1. CaHg₂O₂ (R3̄m, No. 166): ML-r2SCAN shifted to the HSE06 gap efficiency of an ideal solar cell 0.5 μm thick by direct absorption 8 %
2. Dy₆O₆MnN₄S₂ (P2₁/c, No. 14): ML-r2SCAN+rVV10 shifted to the HSE06 gap efficiency of an ideal solar cell 0.5 μm thick by direct absorption 7 %
3. FePtF₆ (Cm, No. 8): ML-r2SCAN+U shifted to the HSE06 gap efficiency of an ideal solar cell 0.5 μm thick by direct absorption 10 %
4. Na₄MgWO₆ (C2, No. 5): ML-r2SCAN shifted to the HSE06 gap efficiency of an ideal solar cell 0.5 μm thick by direct absorption 0 %
5. Zn₂Sc₂O₅ (P2₁, No. 4): ML-r2SCAN shifted to the HSE06 gap efficiency of an ideal solar cell 0.5 μm thick by direct absorption 0 %
6. WBr₃F (P1̄, No. 2): ML-r2SCAN+U+rVV10 shifted to the HSE06 gap efficiency of an ideal solar cell 0.5 μm thick by direct absorption 24 %
7. C₁₄H₁₀RuN₄O₆S₂ (P1̄, No. 2): ML-r2SCAN+rVV10 shifted to the HSE06 gap efficiency of an ideal solar cell 0.5 μm thick by direct absorption 6 %
8. Na2AgBi2PS9 (Pm): ML-r2SCAN+rVV10 shifted to the HSE06 gap efficiency of an ideal solar cell 0.5 μm thick by direct absorption 9 %
9. Ga₃AlTe₆ (R3̄, No. 148): ML-r2SCAN shifted to the HSE06 gap efficiency of an ideal solar cell 0.5 μm thick by direct absorption 21 %
10. FeV₇F₁₂ (R3̄, No. 148): ML-r2SCAN shifted to the HSE06 gap efficiency of an ideal solar cell 0.5 μm thick by direct absorption 15 %
11. GaPb₂InBr₆ (R3, No. 146): ML-r2SCAN+rVV10 shifted to the HSE06 gap efficiency of an ideal solar cell 0.5 μm thick by direct absorption 4 %
12. LaF3 (Pmmn): ML-r2SCAN shifted to the HSE06 gap efficiency of an ideal solar cell 0.5 μm thick by direct absorption 0 %